Properties predicted by machine learning for known or invented materials.

| Formula | Functional | Remark | Static dielectric constant ε0 |
|---|---|---|---|
| amorphous Ti0.54La0.34Si0.07Ba0.05Ox | ML-DFT (r2SCAN) | a learned potential made the glass | 22.5 |
| amorphous Ga0.5In0.22Ca0.14Sn0.14Ox | ML-DFT (r2SCAN) | a learned potential made the glass | 13.2 |
| amorphous Ta0.56Lu0.23W0.21Ox | ML-DFT (r2SCAN) | a learned potential made the glass | 14.6 |
| amorphous Zn0.59Si0.28Sc0.13Ox | ML-DFT (r2SCAN) | a learned potential made the glass | 10.6 |
| amorphous In0.47La0.22Al0.17Nb0.14Ox | ML-DFT (r2SCAN) | a learned potential made the glass | 18.4 |
| amorphous Ge–As–S (43 at.% Ge, 31 at.% As and 26 at.% S) | ML-DFT (r2SCAN) | a learned potential made the glass | 19.3 |
| amorphous ZnGeAlOx (Zn:Ge:Al = 81:16:3) | ML-DFT (r2SCAN) | a learned potential made the glass | 11.6 |
| amorphous TaWOx (Ta:W = 82:18) | ML-DFT (r2SCAN) | a learned potential made the glass | 18.0 |
| amorphous Mg35Ga29In26Al10 oxide | ML-DFT (r2SCAN) | a learned potential made the glass | 11.9 |
| amorphous W0.67In0.18Ga0.15Ox | ML-DFT (r2SCAN) | a learned potential made the glass | 9.8 |
| amorphous aluminum yttrium oxynitride (Al0.61Y0.39O0.766N0.49) | ML-DFT (r2SCAN) | a learned potential made the glass | 14.0 |
| amorphous Si37Ge17Se46 | ML-DFT (r2SCAN) | a learned potential made the glass | 10.5 |
| amorphous silicon aluminum oxynitride (Si0.67Al0.33O0.581N0.836) | ML-DFT (r2SCAN) | a learned potential made the glass | 8.0 |
| amorphous Ag66Zn20Ga14 oxide | ML-DFT (r2SCAN) | a learned potential made the glass | 15.7 |
| amorphous silicon aluminum oxynitride (Si0.86Al0.14O0.925N0.67) | ML-DFT (r2SCAN) | a learned potential made the glass | 6.32 |
| amorphous B0.73Al0.2P0.07Ox | ML-DFT (r2SCAN) | a learned potential made the glass | 4.02 |
| amorphous silicon boron aluminum oxynitride (Si0.56B0.28Al0.16O1.295N0.324) | ML-DFT (r2SCAN) | a learned potential made the glass | 4.81 |
| amorphous hafnium zirconium oxynitride (Hf0.51Zr0.49O1.634N0.244) | ML-DFT (r2SCAN) | a learned potential made the glass | 23.3 |
| amorphous Zr0.73Mg0.16Bi0.11Ox | ML-DFT (r2SCAN) | a learned potential made the glass | 23.3 |
| amorphous C97B3 oxynitride with 37% N | ML-DFT (r2SCAN) | a learned potential made the glass | 6.46 |
| amorphous Nb0.44Hf0.33Si0.14La0.09Ox | ML-DFT (r2SCAN) | a learned potential made the glass | 17.3 |
| amorphous In46Zn32Si22 oxide | ML-DFT (r2SCAN) | a learned potential made the glass | 12.3 |
| amorphous lanthanum silicon yttrium oxynitride (La0.83Si0.12Y0.05O1.077N0.322) | ML-DFT (r2SCAN) | a learned potential made the glass | 26.0 |
| amorphous Ge23Te27S24Se26 | ML-DFT (r2SCAN) | a learned potential made the glass | 10.8 |